These calculated values have been blurred a little, so none is exact

We ran approximate HSE06 on the 1NN complex of substitutional Si on the Hf site with a single Ti atom replacing Hf in polar orthorhombic HfO2 (space group Pca21) and found that its -2/-3 charge-state transition energy above the VBM is 5.76 eV.